Estimated by a model fitted to DFT

formula  theory  remark  W_sep [J/m^2]
CaGeN2(100) covered by SrMg2As2(10-11)  surrogate r²SCAN+rVV10  -  1.3
InI(001) covered by Co2AlSi2(11-20)  surrogate r²SCAN+rVV10  this method failed a lab check: work of separation  0.8